Output of a DFT surrogate for known or invented materials (not calculations):

ScNiGa2 on AlGaN2(000-1); ML-r2SCAN with HSE06 band edges (remark: this method failed a lab check); φ_Bp 2.6 eV
NbAu2 on top of AlAs(110); ML-r2SCAN with HSE06 band edges (remark: this method failed a lab check); φ_Bp 1.1 eV
HfSi2 on top of c-BN(001); ML-r2SCAN with HSE06 band edges (remark: this method failed a lab check); φ_Bp 2.7 eV
NbC on top of Ga2AsP(110); ML-r2SCAN with HSE06 band edges (remark: this method failed a lab check); φ_Bp 0.9 eV
TiAl2 on top of GaN(10-10); ML-r2SCAN with HSE06 band edges (remark: this method failed a lab check); φ_Bp 2.5 eV
Zr2Si on top of GaAs(110); ML-r2SCAN with HSE06 band edges (remark: this method failed a lab check); φ_Bp 0.7 eV
Zr3Ga2 on top of CdS(10-10); ML-r2SCAN with HSE06 band edges (remark: this method failed a lab check); φ_Bp 2.1 eV
CoPt on top of ZnO(0001); ML-r2SCAN with HSE06 band edges (remark: this method failed a lab check); φ_Bp 1.9 eV